Calculated results with some random noise added

baddeleyite-type hafnium(IV) oxide, nearest-neighbor Va(O)–Ti(Hf) pair / approximate DFT-HSE06 / binding energy (positive if they attract) (Ti_Hf(-1) + v_O(0) → Ti_Hf–v_O(-1)): -0.13 eV